Within ML-r2SCAN+rVV10 with HSE06 band edges, TiN(001) deposited on SnO₂(110) is found to have an electron barrier of -0.60 eV.
Within ML-DFT (r2SCAN), Al3ZnNiPd3 (Pmm2) is found to have a shear modulus of 52 GPa.
Within ML-r2SCAN+U, As4 Fe4 Mn3 Ni1 O24 (No. 163) is found to have a formation energy of -1.52 eV/atom.
Within ML-DFT (r2SCAN), Lu1 O8 Rb1 S2 (No. 147) is found to have an electron effective mass of 0.66 m_e.
Within ML-r2SCAN+U, Cd2 Mn1 O6 Sb1 (No. 12) is found to have a formation energy of -1.67 eV/atom.
amorphous magnesium strontium silicon oxynitride (Sr/(Mg+Sr+Si) = 0.29, Si/(Mg+Sr+Si) = 0.23, N/(N+O) = 0.4) was studied in an ML model of a learned potential, where its density equals 3.52 g/cm³.
Within ML-r2SCAN+rVV10, Be4 Cd1 Mg2 Sn1 Te10 Zn2 (No. 15) is found to have a shear modulus of 21.5 GPa.
Within ML-r2SCAN+rVV10, a-Ge₀.₁₃Si₀.₁₉Te₀.₆₈ (remark: a learned potential made the glass) is found to have a Young's modulus of 18.3 GPa.
Within ML-r2SCAN+rVV10, CoAl(110) deposited on Zr-terminated CaZrO₃(010) (remark: this method failed a lab check) is found to have a work of separation of 1.46 J/m².
amorphous Si16Se69S15 was studied in ML-r2SCAN+D3 (remark: a learned potential made the glass), where its formation energy equals -0.16 eV/atom.
Within ML-r2SCAN+rVV10, a Pt(110) contact to 1L-SnO is found to have a unrelaxed work of separation of 2.98 J/m².
the TaNi₃–Si(100) interface was studied in ML-r2SCAN with HSE06 band edges (remark: this method failed a lab check), where its electron barrier equals 0.52 eV.